Machine-learning estimates, not calculations

We ran ML-estimated r2SCAN+rVV10 on rhombohedral CuCrO2(1-102) covered by orthorhombic V3B4(001) (remark: this method failed a lab check: work of separation) and found that its work of separation is 2.54 J/m^2.
We ran ML-estimated r2SCAN+rVV10 on Pm-3m SmRh(100) on Fm-3m HfC(100) and found that its work of separation is 3.21 J/m^2.
We ran ML-estimated r2SCAN+rVV10 on orthorhombic SnWO4(010) covered by orthorhombic LaRh(001) (remark: this method failed a lab check: work of separation) and found that its work of separation is 1.5 J/m^2.
We ran ML-estimated r2SCAN+rVV10 on trigonal Co2AlSi2(0001) covered by trigonal Sc2C(10-10) and found that its work of separation is 2.98 J/m^2.
When rhombohedral AlF3(01-12) covered by orthorhombic NiB(111) is calculated with ML-estimated r2SCAN+rVV10 (remark: this method failed a lab check: work of separation), the work of separation is 0.24 J/m^2.
We ran ML-estimated r2SCAN+rVV10 on cubic Ag2O(100) covered by cubic MgCu2(110) (remark: this method failed a lab check: work of separation) and found that its work of separation is 3.34 J/m^2.
When rhombohedral InSe(0001) covered by tetragonal Cu2ZnSiTe4(110) is calculated with ML-estimated r2SCAN+rVV10, the work of separation is 0.25 J/m^2.
When trigonal BaMg2Sb2(10-11) covered by hexagonal Re(10-10) is calculated with ML-estimated r2SCAN+rVV10 (remark: this method failed a lab check: work of separation), the work of separation is 1.7 J/m^2.
When tetragonal CuAlTe2(110) covered by tetragonal TaNi2(112) is calculated with ML-estimated r2SCAN+rVV10 (remark: this method failed a lab check: work of separation), the work of separation is 2.41 J/m^2.
We ran ML-estimated r2SCAN+rVV10 on Pnma GeS(001) on Fm-3m NaH(100) and found that its work of separation is 0.26 J/m^2.
When Fm-3m Co2FeAl(110) on P63/mmc PtSb(10-10) is calculated with ML-estimated r2SCAN+rVV10, the work of separation is 2.61 J/m^2.
When rhombohedral RbLaS2(0001) covered by tetragonal NbIr(101) is calculated with ML-estimated r2SCAN+rVV10 (remark: this method failed a lab check: work of separation), the work of separation is 0.28 J/m^2.
We ran ML-estimated r2SCAN+rVV10 on TiAl(101)/MgB-ended MgB2(10−14) (remark: this method has passed no lab check, and failed one on pairs that react) and found that its work of separation is 2.74 J/m^2.
When P63/mmc MnBi(10-10) on Fm-3m SrCl2(110) is calculated with ML-estimated r2SCAN+rVV10 (remark: this method failed a lab check: work of separation), the work of separation is 0.38 J/m^2.
When cubic MgAu(111) covered by cubic Co2MnGa(110) is calculated with ML-estimated r2SCAN+rVV10, the work of separation is 2.47 J/m^2.
We ran ML-estimated r2SCAN+rVV10 on hexagonal NbN(10-10) covered by cubic HfC(100) and found that its work of separation is 1.44 J/m^2.
When orthorhombic Y4C5(010) covered by cubic LuS(100) is calculated with ML-estimated r2SCAN+rVV10, the work of separation is 2.5 J/m^2.
We ran ML-estimated r2SCAN+rVV10 on R-3m Ti5Al2C3(0001) on P4/mmm FePd(101) and found that its work of separation is 4.49 J/m^2.
We ran ML-estimated r2SCAN+rVV10 on cubic NdHg(100) covered by tetragonal MoSi2(110) and found that its work of separation is 2.73 J/m^2.
When Fm-3m ZrC(100) on Pnnm FeSe2(010) is calculated with ML-estimated r2SCAN+rVV10 (remark: this method failed a lab check: work of separation), the work of separation is 0.92 J/m^2.
When tetragonal Gd2BiO2(101) covered by hexagonal CrSb(0001) is calculated with ML-estimated r2SCAN+rVV10, the work of separation is 2.28 J/m^2.
We ran ML-estimated r2SCAN+rVV10 on Pm-3m TiRe(111) on Pnnm CuSe2(010) and found that its work of separation is 4.09 J/m^2.
We ran ML-estimated r2SCAN+rVV10 on hexagonal AlN(11-20) covered by tetragonal Nb5Te4(110) (remark: this method failed a lab check: work of separation) and found that its work of separation is 0.88 J/m^2.
We ran ML-estimated r2SCAN+rVV10 on tetragonal NbP(101) covered by orthorhombic Pt2Ge3(100) and found that its work of separation is 3.49 J/m^2.